{"compound": "CaIrC₂", "space_group": "Cc, #9", "method": "ML-r²SCAN", "single-crystal elastic constant C33 [GPa]": 272}
{"compound": "Cu₂SiO₃", "space_group": "P3m1, #156", "method": "ML-r²SCAN", "single-crystal elastic constant C33 [GPa]": 170}
{"compound": "FeCoRhSbAs₄", "space_group": "Cc, #9", "method": "ML-r2SCAN+rVV10", "single-crystal elastic constant C33 [GPa]": 205}
{"compound": "Ca3LaSb3", "space_group": "C2/c", "method": "ML-r2SCAN+rVV10", "single-crystal elastic constant C33 [GPa]": 77}
{"compound": "LaCoRh", "space_group": "P2₁/m, #11", "method": "ML-r²SCAN", "single-crystal elastic constant C33 [GPa]": 143}
{"compound": "Li₃Mn₃Sn₂", "space_group": "C2/m, #12", "method": "ML-r²SCAN", "single-crystal elastic constant C33 [GPa]": 100}
{"compound": "C₈H₂₀O₁₄Cu", "space_group": "P1̄, #2", "method": "ML-r2SCAN+rVV10", "single-crystal elastic constant C33 [GPa]": 49}
{"compound": "Ca₃GaN", "space_group": "Cmmm, #65", "method": "ML-r²SCAN", "single-crystal elastic constant C33 [GPa]": 104}
{"compound": "SrAuAl4Cu2", "space_group": "R-3m", "method": "ML-r²SCAN", "single-crystal elastic constant C33 [GPa]": 126}
{"compound": "VWNi₂", "space_group": "P4/mmm, #123", "method": "ML-r²SCAN", "single-crystal elastic constant C33 [GPa]": 380}
{"compound": "La₂Ni₁₆Ir", "space_group": "R3m, #160", "method": "ML-r²SCAN", "single-crystal elastic constant C33 [GPa]": 289}
{"compound": "Ta₃Nb₂V₆", "space_group": "P4₁, #76", "method": "ML-r²SCAN", "single-crystal elastic constant C33 [GPa]": 256}
{"compound": "ThNi₂Si₂", "space_group": "I4/mmm, #139", "method": "ML-r²SCAN", "single-crystal elastic constant C33 [GPa]": 242}
{"compound": "BaYAuTe3", "space_group": "P-3", "method": "ML-r2SCAN+rVV10", "single-crystal elastic constant C33 [GPa]": 67}
{"compound": "ScAuRhAs₂", "space_group": "P4/nmm, #129", "method": "ML-r²SCAN", "single-crystal elastic constant C33 [GPa]": 175}
{"compound": "InGa₅S₈", "space_group": "Cc, #9", "method": "ML-r2SCAN+rVV10 and PBEsol+U", "single-crystal elastic constant C33 [GPa]": 67}